NbFePbBaO6 (space group Pc)
functional: ML-r2SCAN+U
energy of formation: -2.5 eV/atom

Sm2Zr3Ge4 (space group P21/c), (010) surface
functional: ML-r2SCAN+rVV10
work function: 3.9 eV

Au6Pt3Pd3Ag2 (space group I-42m)
functional: ML-r2SCAN
energy of formation: 0.0 eV/atom

Cd2OS (space group P-4m2), F substitutional on O
functional: an ML model of the study of a defect (r2SCAN+rVV10, against HSE06's band edges)
remark: further charges may be stable
defect's formation energy in mid-gap, under the growth that favours it: -0.9 eV

junction between β-In0.25Ga1.75O3 and β-Al0.25In0.25Ga1.5O3, coherently strained to (001)-oriented β-Al1.25In0.5Ga0.25O3
functional: an ML model of a dielectric-dependent hybrid with spin–orbit coupling
remark: this method failed a lab check
electron barrier from the first layer into the second: 0.2 eV

amorphous B15.2Al14.4P7.4O63
functional: ML-r2SCAN+rVV10
remark: a learned potential made the glass
density: 2.3 g/cm³

amorphous Y2Si2O7 on monolayer WS2
functional: ML-r2SCAN with hybrid band edges
remark: a learned potential made the glass; this method failed a lab check
electron barrier: 2.6 eV

amorphous Sn14.1In12.6Ga10.4O62.8
functional: ML-r2SCAN+rVV10
remark: a learned potential made the glass
density: 6.4 g/cm³